Rough figures, taken from calculations and perturbed at random

- wurtzite GaN [P63mc], F_N-O_N pair: approximate HSE06 +3/+1 transition level relative to the CBM (downward) 1.48 eV